interface between MnTi and Al2O3, interfacial oxygen 4.5 nm⁻² by ML-r2SCAN (remark: a learned potential made the glass; this method failed a lab check) -> effective gate work function φm,eff 3.88 eV
orthorhombic Cu2VSiTe2Se2 in No. 42 by ML-r2SCAN+rVV10 -> average LTC at 300 K excluding isotope scattering, from r2SCAN Boltzmann transport calculations 4.8 W m⁻¹ K⁻¹